compound	space group	functional	remark	amorphous limit of the lattice thermal conductivity [W/m-K]
monoclinic Ga2Pd4Sr3	C2/m	ML-r²SCAN	probably metallic, and in good metals electrons carry most of the heat	0.50